- NiRh4Ir7 (space group P-1, triclinic): ML-r2SCAN meta-GGA energy of formation 0.02 eV per atom
- amorphous K32Sb32Sn23Zn13 oxide: ML-r²SCAN+rVV10 (remark: a learned potential made the glass) density 4.93 g/cm³